β-(AlxGa1−x)2O3 (x = 0.75)/β-Al0.5In0.25Ga1.25O3 heterojunction, (010) orientation, at the in-plane lattice constant of β-Al1.25Ga0.75O3
functional: an ML model of a dielectric-dependent hybrid + SOC
remark: this method failed a lab check
CBO (β-Al0.5In0.25Ga1.25O3 − β-Al1.5Ga0.5O3): -1.40 eV

LaScO3/BaTiO3 heterojunction, (001) orientation, at the in-plane lattice constant of Sr0.5Pb0.5SnO3
functional: an ML model of a dielectric-dependent hybrid + SOC
remark: this method failed a lab check
CBO (BaTiO3 − LaScO3): -2.76 eV

β-Al0.25In0.25Ga1.5O3/β-(AlxGa1−x)2O3 (x = 0.375) heterojunction, (010) orientation, at the in-plane lattice constant of β-Ga2O3
functional: an ML model of a dielectric-dependent hybrid + SOC
remark: this method failed a lab check
CBO (β-Al0.75Ga1.25O3 − β-Al0.25In0.25Ga1.5O3): 0.78 eV

β-(AlxGa1−x)2O3 (x = 0.375)/β-Al1.5In0.25Ga0.25O3 heterojunction, (010) orientation, at the in-plane lattice constant of β-Al0.25Ga1.75O3
functional: an ML model of a dielectric-dependent hybrid + SOC
remark: this method failed a lab check
CBO (β-Al1.5In0.25Ga0.25O3 − β-Al0.75Ga1.25O3): 0.18 eV

β-AlxIn1−xGaO3 (x = 0.5)/β-(InxGa1−x)2O3 (x = 0.125) heterojunction, (−201) orientation, at the in-plane lattice constant of β-Al0.25Ga1.75O3
functional: an ML model of a dielectric-dependent hybrid + SOC
remark: this method failed a lab check
CBO (β-In0.25Ga1.75O3 − β-Al0.5In0.5GaO3): -0.12 eV

SrZrO3/LaInxY1−xO3 (x = 0.25) heterojunction, (001) orientation, at the in-plane lattice constant of PbZr0.5Hf0.5O3
functional: an ML model of a dielectric-dependent hybrid + SOC
remark: this method failed a lab check
CBO (LaIn0.25Y0.75O3 − SrZrO3): 0.88 eV

LaAlO3/NaSbO3 heterojunction, (001) orientation, at the in-plane lattice constant of Sr0.5Pb0.5Zr0.5Hf0.5O3
functional: an ML model of a dielectric-dependent hybrid + SOC
remark: this method failed a lab check
CBO (NaSbO3 − LaAlO3): -3.00 eV

SrZrxTi1−xO3 (x = 0.25)/K0.5Na0.5Ta0.75Nb0.25O3 heterojunction, (001) orientation, at the in-plane lattice constant of NaTaO3
functional: an ML model of a dielectric-dependent hybrid + SOC
remark: this method failed a lab check
CBO (K0.5Na0.5Ta0.75Nb0.25O3 − SrZr0.25Ti0.75O3): -0.20 eV

LaScO3/BiLuO3 heterojunction, (001) orientation, at the in-plane lattice constant of LaLuO3
functional: an ML model of a dielectric-dependent hybrid + SOC
remark: this method failed a lab check
CBO (BiLuO3 − LaScO3): -1.62 eV

β-AlxIn1−xGaO3 (x = 0.5)/β-(InxGa1−x)2O3 (x = 0.25) heterojunction, (001) orientation, at the in-plane lattice constant of β-In0.25Ga1.75O3
functional: an ML model of a dielectric-dependent hybrid + SOC
remark: this method failed a lab check
CBO (β-In0.5Ga1.5O3 − β-Al0.5In0.5GaO3): -0.29 eV

β-Al1.25In0.5Ga0.25O3/β-AlxIn1−xGaO3 (x = 0.5) heterojunction, (−201) orientation, at the in-plane lattice constant of β-Al0.5In0.5GaO3
functional: an ML model of a dielectric-dependent hybrid + SOC
remark: this method failed a lab check
CBO (β-Al0.5In0.5GaO3 − β-Al1.25In0.5Ga0.25O3): -0.48 eV

LaAlxSc1−xO3 (x = 0.5)/CaHfxTi1−xO3 (x = 0.5) heterojunction, (001) orientation, at the in-plane lattice constant of K0.5Ag0.5Ta0.75Sb0.25O3
functional: an ML model of a dielectric-dependent hybrid + SOC
remark: this method failed a lab check
CBO (CaHf0.5Ti0.5O3 − LaAl0.5Sc0.5O3): -1.69 eV